Al5 Mo3 (space group Cmcm) was studied in ML-r2SCAN meta-GGA, where its T_lum (film thickness 10 nm) equals 26.8 %.
Cu1 In8 Sn2 (space group C2/m) was studied in ML-r2SCAN meta-GGA, where its T_lum (film thickness 10 nm) equals 14.0 %.
Within ML-r2SCAN+U, Co1 O6 Rh1 Sr2 (space group I4/mmm) is found to have a T_lum (film thickness 10 nm) of 55.4 %.
Within ML-r2SCAN meta-GGA, Rh5Ir2Pt (space group I4/mmm) is found to have a T_lum (film thickness 10 nm) of 9.9 %.
Within ML-r2SCAN meta-GGA, Au4 Mg3 Ni2 (space group C2/m) is found to have a T_lum (film thickness 10 nm) of 26.1 %.
Within ML-r2SCAN meta-GGA, Ga3Zr5 (space group Cmmm) is found to have a T_lum (film thickness 10 nm) of 25.1 %.
Ba3 Ge8 Pt4 Sr3 Zn4 (space group Immm) was studied in ML-r2SCAN meta-GGA, where its T_lum (film thickness 10 nm) equals 35.0 %.
Mo1 Rh5 W2 (space group Immm) was studied in ML-r2SCAN meta-GGA, where its T_lum (film thickness 10 nm) equals 8.9 %.
Within ML-r2SCAN meta-GGA, P4 Rh4 Sr3 (space group Immm) is found to have a T_lum (film thickness 10 nm) of 33.8 %.
C1 Ge2 (space group Cmce) was studied in ML-r2SCAN meta-GGA, where its T_lum (film thickness 10 nm) equals 35.3 %.
Within ML-r2SCAN meta-GGA, YAl2FeNiRh4 (space group R3m) is found to have a T_lum (film thickness 10 nm) of 19.2 %.
Within ML-r2SCAN meta-GGA, Ba1 Sr2 Zn1 (space group P4/mmm) is found to have a T_lum (film thickness 10 nm) of 49.6 %.
Ag6 Ga3 Sc2 (space group R-3c) was studied in ML-r2SCAN meta-GGA, where its T_lum (film thickness 10 nm) equals 29.1 %.
Cu1 Ga3 O2 Y3 (space group P-62m) was studied in ML-r2SCAN meta-GGA, where its T_lum (film thickness 10 nm) equals 23.9 %.
Fe2 Ga2 Pt1 Rh3 (space group Pmc21) was studied in ML-r2SCAN meta-GGA, where its T_lum (film thickness 10 nm) equals 17.6 %.
Within ML-r2SCAN+rVV10, B4 Cl5 La4 (space group C2/m) is found to have a T_lum (film thickness 10 nm) of 59.0 %.
Within ML-r2SCAN meta-GGA, Cu3 Sc4 Zn1 (space group P-62m) is found to have a T_lum (film thickness 10 nm) of 41.9 %.
Ca2MgIr3Fe4 (space group P-4m2) was studied in ML-r2SCAN meta-GGA, where its T_lum (film thickness 10 nm) equals 22.4 %.
Co6 Mg1 Ta5 (space group Immm) was studied in ML-r2SCAN meta-GGA, where its T_lum (film thickness 10 nm) equals 18.0 %.
Mn1 Ni2 O4 Sb1 (space group P-3m1) was studied in ML-r2SCAN+U, where its T_lum (film thickness 10 nm) equals 60.2 %.
Within ML-r2SCAN meta-GGA, C1 Fe2 Mo3 (space group P4132) is found to have a T_lum (film thickness 10 nm) of 15.0 %.
Within ML-r2SCAN meta-GGA, Ni1 Rh5 Sn4 (space group P4/mmm) is found to have a T_lum (film thickness 10 nm) of 26.9 %.
La5Pt2Pd5 (space group C2/m) was studied in ML-r2SCAN meta-GGA, where its T_lum (film thickness 10 nm) equals 31.0 %.
Sc2Ge (space group Cmcm) was studied in ML-r2SCAN meta-GGA, where its T_lum (film thickness 10 nm) equals 24.7 %.